# Estimates from a network trained on simulations for materials that may not exist (not calculations)

When Rb2PbPr2Se6 (C2/m) (at 300 K) is calculated with ML-r2SCAN+rVV10, the isotopically pure κ_ph is 1.1 W/m-K.
When a-Se-Ge-S (37 at.% Ge and 10 at.% S, balance Se) is calculated with ML-r2SCAN+rVV10 (remark: a learned potential made the glass), the formation energy is -0.2 eV atom⁻¹.
When a (2 0 -1)-oriented HfTiGe2C3O14 surface (P-1) (from the bulk band edges) is calculated with ML-r²SCAN, the IP is 8.5 eV.
When Si4H22F3O10Pr (P-1) is calculated with ML-r2SCAN+rVV10, the m_e* is 1.4 m_e.
When KMgH3 (P212121) is calculated with ML-DD-r2SCANH with spin-orbit coupling, the predicted band gap is 6.0 eV.
When the point defect V_O^0 in AgTaO3 (Cmcm) (O-rich) is calculated with ML-r²SCAN, the energy of formation is 4.3 eV.
We ran ML-r²SCAN on Y2PdAgZn4 (Amm2) and found that its K_0 is 89 GPa.
We ran ML-r²SCAN on the point defect V_Y^0 in Y4GeO8 (Pnma) (Y-rich) and found that its energy of formation is 13.2 eV.
We ran ML-HSE06 + SOC on the CdxMg1−xS (x = 0.9375)/Hg0.375Zn0.125Mg0.5S interface on InP(110) (remark: this method failed a lab check) and found that its conduction-band offset (Hg0.375Zn0.125Mg0.5S minus Cd0.9375Mg0.0625S) is 0.0 eV.
We ran ML-r2SCAN with HSE06's shift on amorphous Zn42Sn23W19Si16 oxide (remark: a learned potential made the glass; this method failed a lab check) and found that its predicted optical band gap (Tauc) is 3.8 eV.
We ran ML-r²SCAN on a (3 2 1)-oriented V3As surface (Pm-3n) and found that its surface energy is 2.5 J/m².
We ran ML-PBEsol on V2Se (P-31m) and found that its room-temperature resistivity is 158 μΩ-cm.
We ran ML-r2SCAN with HSE06 band edges on V on Sc's site in ScNbO4 (Pnc2) (remark: further charges may be stable) and found that its (0/-1) thermodynamic transition level above the valence band edge is 4.1 eV.
We ran ML-r2SCAN+rVV10 on an AgMg (110) coating on LaAlO3 (11−20) (remark: this method failed a lab check) and found that its interface separation energy is 1.1 J/m².
We ran ML-r2SCAN+rVV10 on a (10-14)-oriented CaLa4O2Mg3 surface (R-3m) and found that its WF is 2.9 eV.
When MgPt3Si (Cm) is calculated with ML-r²SCAN, the Drude plasma frequency is 4.2 eV.